# ML estimates for real and hypothetical materials

Q: What does ML-r2SCAN give for HfNiRh₂ (P4/mmm) (remark: probably metallic, and in good metals electrons carry most of the heat)?
A: The amorphous limit of the lattice thermal conductivity is 1.0 W/m·K.

Task: estimate the ML-r2SCAN result for PrHg₃ (P6₃/mmc) (remark: probably metallic, and in good metals electrons carry most of the heat).
Answer: amorphous limit of the lattice thermal conductivity 0.31 W/m·K

Q: What does ML-r2SCAN give for Mg₂Ru₇O₁₈ (P1̄)?
A: The amorphous limit of the lattice thermal conductivity is 1.5 W/m·K.

Q: What does ML-r2SCAN+rVV10 give for Tl₂HfSeS₂ (P2₁/m)?
A: The amorphous limit of the lattice thermal conductivity is 0.36 W/m·K.

Task: estimate the ML-r2SCAN result for CaIn₂SnO₆ (P1).
Answer: amorphous limit of the lattice thermal conductivity 1.3 W/m·K

Task: estimate the ML-r2SCAN result for Y₂In₂Te₃Se (P2₁).
Answer: amorphous limit of the lattice thermal conductivity 0.39 W/m·K

Q: What does ML-r2SCAN give for KF (P1̄)?
A: The amorphous limit of the lattice thermal conductivity is 0.75 W/m·K.

Q: What does ML-r2SCAN give for AlMgSn₂ (I4̄2m) (remark: probably metallic, and in good metals electrons carry most of the heat)?
A: The amorphous limit of the lattice thermal conductivity is 0.47 W/m·K.

Q: What does ML-r2SCAN give for LaCa2 (P63/mmc) (remark: probably metallic, and in good metals electrons carry most of the heat)?
A: The amorphous limit of the lattice thermal conductivity is 0.34 W/m·K.

Q: What does ML-r2SCAN give for RhSnRuN₆ (P4₂nm) (remark: probably metallic, and in good metals electrons carry most of the heat)?
A: The amorphous limit of the lattice thermal conductivity is 1.9 W/m·K.

Q: What does ML-r2SCAN+rVV10 give for AgIrMo₂O₈ (C2/m)?
A: The amorphous limit of the lattice thermal conductivity is 0.73 W/m·K.

Q: What does ML-r2SCAN give for ZrS (P6̄m2) (remark: probably metallic, and in good metals electrons carry most of the heat)?
A: The amorphous limit of the lattice thermal conductivity is 1.2 W/m·K.

Task: estimate the ML-r2SCAN+rVV10 result for MoS3 (Cm).
Answer: amorphous limit of the lattice thermal conductivity 0.67 W/m·K

Task: estimate the ML-r2SCAN result for Ti₃Rh₄Cu₈ (Fm3̄m) (remark: probably metallic, and in good metals electrons carry most of the heat).
Answer: amorphous limit of the lattice thermal conductivity 1.1 W/m·K

Task: estimate the ML-r2SCAN result for Ag2MgHfS4 (I-4).
Answer: amorphous limit of the lattice thermal conductivity 0.46 W/m·K

Task: estimate the ML-r2SCAN+rVV10 result for Sc2V4In4P9 (Cmcm) (remark: probably metallic, and in good metals electrons carry most of the heat).
Answer: amorphous limit of the lattice thermal conductivity 0.9 W/m·K

Task: estimate the ML-r2SCAN+rVV10 result for C₂₀H₂₀CoMo₂O₈ (I4mm).
Answer: amorphous limit of the lattice thermal conductivity 0.9 W/m·K

Q: What does ML-r2SCAN give for Y₁₃AgPd₂Ru₈Rh₂ (Cmmm) (remark: probably metallic, and in good metals electrons carry most of the heat)?
A: The amorphous limit of the lattice thermal conductivity is 0.72 W/m·K.

Task: estimate the ML-r2SCAN result for Ti3V2P3 (Im-3m) (remark: probably metallic, and in good metals electrons carry most of the heat).
Answer: amorphous limit of the lattice thermal conductivity 1.6 W/m·K

Task: estimate the ML-r2SCAN+rVV10 result for Mg₆Nb₆Bi₉O₄ (Cmc2₁) (remark: probably metallic, and in good metals electrons carry most of the heat).
Answer: amorphous limit of the lattice thermal conductivity 0.54 W/m·K

Task: estimate the ML-r2SCAN result for HPdPt (Ama2) (remark: probably metallic, and in good metals electrons carry most of the heat).
Answer: amorphous limit of the lattice thermal conductivity 0.9 W/m·K

Task: estimate the ML-r2SCAN result for La₈S₃ (C2/m) (remark: probably metallic, and in good metals electrons carry most of the heat).
Answer: amorphous limit of the lattice thermal conductivity 0.39 W/m·K

Q: What does ML-r2SCAN give for Pr₁₄PPd₂Pt₅ (Cmmm) (remark: probably metallic, and in good metals electrons carry most of the heat)?
A: The amorphous limit of the lattice thermal conductivity is 0.36 W/m·K.

Q: What does ML-r2SCAN give for TeS₂ (P2₁2₁2₁)?
A: The amorphous limit of the lattice thermal conductivity is 0.33 W/m·K.